All values below are estimates from a machine-learned model of what the named method would give, not calculations or measurements. Some random noise has been added.

In the case of a layer of Ce(001) on a substrate of Zr-ended aluminium diboride-type ZrB2(0001) with 1.2e15 atoms/cm² of N sandwiched between them (remark: this method has passed no lab check, and failed one on pairs that react), the relaxed adhesion energy (work per area to split the interface, minimized over which surface keeps the impurity) from surrogate r2SCAN+rVV10 is 4.1 J/m2.
The surrogate HSE06 data give the pair binding energy (energy of the isolated neutral defects minus that of the neutral pair) for Ag at an interstitial site in the first coordination shell of a single Fe atom replacing Ge in SiGe, ordered as zinc blende (the real alloy is random) as about 1.5 eV.
Method: surrogate HSE06; property: pair binding energy (energy of the isolated neutral defects minus that of the neutral pair); structure: the La_Sr substitutional defect paired with Pt at a site normally held by Ti at nearest-neighbour distance in tetragonal SrTiO3; value: 2.6 eV.
Entry for one Fe atom in an interstitial position at an interface site in the PtGe2/Si(110) stack (remark: an idealized interface): surrogate r2SCAN interfacial dopant segregation energy = -1.7 eV.
Modelling the Pd(001)/tugarinovite-type MoO2(100) boundary decorated with 7.9e14 atoms/cm² of F (remark: this method has passed no lab check, and failed one on pairs that react) with surrogate r2SCAN+rVV10, one finds that the film-substrate work of separation (including relaxation, with the impurity remaining on the surface where it is more stable) is 1.17 J/m².
Surrogate HSE06 puts the pair dissociation energy (energy needed to split the neutral pair into isolated neutral defects) for Ge at a site normally held by Zn as a nearest neighbour of a vacancy on the Te sublattice in zinc-blende ZnTe at about 1.4 eV.
